Estimates from a network trained on simulations for real and hypothetical materials (not first-principles results).

According to ML-r²SCAN with HSE06 band edges, Ag3In on F-terminated diamond(001) (remark: this method failed a lab check) has an electron barrier of 1.2 eV.

At the ML model of a dielectric-dependent hybrid + SOC level, BaTiO3/LaScO3 on SrSnO3(001) (remark: this method failed a lab check) shows a hole barrier from the first layer into the second of 0.3 eV.

At the ML-r²SCAN level, a (101)-oriented surface of Zr<sub>2</sub>SnO<sub>6</sub> (zirconium tin oxide) (P4<sub>2</sub>/mnm) shows an ionization potential of 7.3 eV.

According to ML-r²SCAN, TlVO<sub>3</sub> (thallium metavanadate) (Fd-3m) has a bulk modulus of 80 GPa.

According to ML-r²SCAN with HSE06 band edges, an O monovacancy (VO) in KTa<sub>3</sub>O<sub>8</sub> (potassium tantalum oxide) (Cmcm) (defect formation energy minimized over growth conditions) (remark: further charges may be stable) has a formation energy with Fermi level in mid gap of -0.9 eV.

According to ML-r²SCAN, RbLiBaF<sub>4</sub> (rubidium lithium barium fluoride) (Cmcm) has a hole mass of 5 m_e.

According to ML-HSE, a (11-20)-oriented surface of CsSrSnP<sub>3</sub> (cesium strontium tin phosphide) (P6<sub>3</sub>mc) (from the bulk band edges) has an ionization potential of 3.4 eV.

According to ML-r²SCAN, a Ga<sub>3</sub>Cu/HfO<sub>2</sub> gate stack (remark: a learned potential made the glass; this method failed a lab check) has an effective work function of 3.9 eV.